Predictions of a model fitted to DFT for known or invented materials (not simulated directly).

[ML-r2SCAN] Be4N4Zr (R3m, #160): bulk modulus B = 209 GPa
[ML-r²SCAN+rVV10 with HSE06 band edges] Fm-3m Ag(110) on I-42d CuGaS2(101) (remark: this method failed a lab check): Φ_Bn = 1.21 eV
[ML-r2SCAN] amorphous Hf73Al27 oxynitride with 26% N (remark: a learned potential made the glass): total dielectric constant (electronic + ionic) = 19.1
[ML-r2SCAN] C2CuRb (P4_2/mmc, #131) (remark: without LO-TO splitting): highest-frequency Γ mode without LO–TO splitting = 2048 1/cm